Compound & Space group & Functional & Remark & Result \\
\hline
Fd-3m LaPt2(111) on P4mm BaTiO3(110) & - & ML-r2SCAN+rVV10 & this method failed a lab check & work of separation (WoS) 2.06 J m⁻² \\
Cs$_2$PaBr$_5$I & C2, no. 5 & ML-r2SCAN+rVV10 & - & E$_{form}$ -1.87 eV per atom \\